At the ML-r2SCAN+rVV10 level, ytterbium oxychloride (space group R-3m, rhombohedral) (for T = 300 K) shows a monoisotopic lattice thermal conductivity of 13.3 W/m-K.

At the ML-r²SCAN level, CsSeO₂Cl (space group P2₁/m, monoclinic) (for T = 300 K) shows a monoisotopic lattice thermal conductivity of 0.74 W/m-K.

According to ML-r²SCAN, RbNbTeO₆ (space group P312, trigonal) has a κ_L (avg., isotopically pure, 300 K, r2SCAN-BTE) of 2.87 W/m-K.

At the ML-r2SCAN+rVV10 level, Mg₂GeTe₂S₂ (space group P2₁/m, monoclinic) (for T = 300 K) shows a monoisotopic lattice thermal conductivity of 2.33 W/m-K.

According to ML-r²SCAN, Al₄HfSi₂O₁₂ (space group Pmmn, orthorhombic) has a κ_L (avg., isotopically pure, 300 K, r2SCAN-BTE) of 16.4 W/m-K.

At the ML-r2SCAN+rVV10 level, Mg₂VSe₂O (space group Fddd, orthorhombic) (for T = 300 K) shows a monoisotopic lattice thermal conductivity of 5.7 W/m-K.

At the ML-r²SCAN level, SrAl10Co2Se6O37 (space group Pmn21) (temperature: 300) shows a κ_L (avg., isotopically pure, 300 K, r2SCAN-BTE) of 9.8 W/m-K.

At the ML-r2SCAN+rVV10 level, CaMg₂Bi₂ intermetallic (space group P3m1, trigonal) (for T = 300 K) shows a monoisotopic lattice thermal conductivity of 3.9 W/m-K.

At the ML-r2SCAN+rVV10 level, Cd5Al2Te8 (space group I-4m2) (temperature: 300) shows a κ_L (avg., isotopically pure, 300 K, r2SCAN-BTE) of 2.41 W/m-K.

According to ML-r2SCAN+D4, Dy4HfMg2S9 (space group R3m) has a κ_L (avg., isotopically pure, 300 K, r2SCAN-BTE) of 3.5 W/m-K.

At the ML-r²SCAN level, La2Ag3Hg3AsS9 (space group P2/m) (at 300 K) shows a monoisotopic lattice thermal conductivity of 0.53 W/m-K.

At the ML-r2SCAN+rVV10 level, BaLi₂Te₂ (barium lithium telluride) (space group Pnma, orthorhombic) (for T = 300 K) shows a monoisotopic lattice thermal conductivity of 1.44 W/m-K.

According to ML-r²SCAN, In₂SiO₄Te (space group C2, monoclinic) (for T = 300 K) has a monoisotopic lattice thermal conductivity of 2.25 W/m-K.

At the ML-r²SCAN level, TlAlSe₃ (thallium aluminum selenide) (space group P2₁/c, monoclinic) (for T = 300 K) shows a monoisotopic lattice thermal conductivity of 0.33 W/m-K.

According to ML-r²SCAN, Pr2InAlS4 (space group R3) (at 300 K) has a monoisotopic lattice thermal conductivity of 0.94 W/m-K.

According to ML-r2SCAN+rVV10, BiInS (space group Pnma) has a κ_L (avg., isotopically pure, 300 K, r2SCAN-BTE) of 3.6 W/m-K.

At the ML-r²SCAN level, CdAl₂PuF₁₂ (cadmium aluminum plutonium fluoride) (space group R-3, rhombohedral) (temperature: 300) shows a κ_L (avg., isotopically pure, 300 K, r2SCAN-BTE) of 2.47 W/m-K.

According to ML-r2SCAN+rVV10, Ca₂AgPaS₅ (calcium silver protactinium sulfide) (space group Cmc2₁, orthorhombic) (temperature: 300) has a κ_L (avg., isotopically pure, 300 K, r2SCAN-BTE) of 0.96 W/m-K.

At the ML-r2SCAN+U level, RbSnMoO₆ (rubidium tin molybdenum oxide) (space group P4₂nm, tetragonal) (for T = 300 K) shows a monoisotopic lattice thermal conductivity of 1.75 W/m-K.

According to ML-r2SCAN+rVV10, Tl₄Si₂Te₅O (space group P-1, triclinic) has a κ_L (avg., isotopically pure, 300 K, r2SCAN-BTE) of 0.293 W/m-K.

At the ML-r²SCAN level, Li₈Be₄Si₃GeS₁₆ (space group P-1, triclinic) (for T = 300 K) shows a monoisotopic lattice thermal conductivity of 4.7 W/m-K.

At the ML-r²SCAN level, magnesium orthotitanate (space group Imma, orthorhombic) (for T = 300 K) shows a monoisotopic lattice thermal conductivity of 11.5 W/m-K.

According to ML-r2SCAN+rVV10, ZnSiAs2 (space group P-42c) (temperature: 300) has a κ_L (avg., isotopically pure, 300 K, r2SCAN-BTE) of 27.5 W/m-K.

At the ML-r2SCAN+rVV10 level, Ga₂SiS₅ (space group P2₁, monoclinic) shows a κ_L (avg., isotopically pure, 300 K, r2SCAN-BTE) of 6.3 W/m-K.